{"formula": "NbB/ZnS(110) stack", "xc": "ML-r2SCAN", "interfacial energy per unit area (γ_int) [J/m2]": 1.39}
{"formula": "Be/H-terminated diamond(111) stack", "xc": "ML-r2SCAN", "interfacial energy per unit area (γ_int) [J/m2]": 0.78}